A fitted model's guesses for real and hypothetical materials (not simulated directly)

When orthorhombic Bi2NiIr5 (Pbam) is calculated with ML-DFT (r2SCAN), the formation energy from the elements is 0.2 eV/atom.